# room-temperature ML-estimated electronic dielectric constant for GeH2 (germanium dihydride)
value = '4.70'

# room-temperature ML-estimated ε_0 for Sr4EuB3O10 [Cm]
value = '10.7'

# room-temperature ML-estimated Debye temperature for Bi2Rh3.15In0.35S2
value = '200 K'

# room-temperature ML-estimated maximum zone-centre phonon frequency for intermetallic RuCo2
value = '253 cm⁻¹'

# room-temperature ML-estimated ε_0 for gadolinium chromium iron oxide (GdCr0.75Fe0.25O3)
value = '24.8'

# room-temperature ML-estimated photoemission threshold for Ti0.25Ge0.75O2
value = '9.0 eV'

# room-temperature ML-estimated mean atomic volume for CaAl2SnO6
value = '10.49 Å³ per atom'

# room-temperature ML-estimated maximum zone-centre phonon frequency for AlPPt4.85Co0.15
value = '344 cm⁻¹'

# room-temperature ML-estimated band gap for barium strontium fluoride (Ba0.97Sr0.03F2)
value = '10.44 electron volts'

# room-temperature ML-estimated mean atomic volume for Sr2GaHO3 [P4/nmm]
value = '14.65 Å³ per atom'

# room-temperature ML-estimated enthalpy of formation for ZrBr0.4845I2.7455 (P63/mcm)
value = '-1.2 eV per atom'

# room-temperature ML-estimated band gap for AlTl0.85K0.15Se2
value = '2.14 electron volts'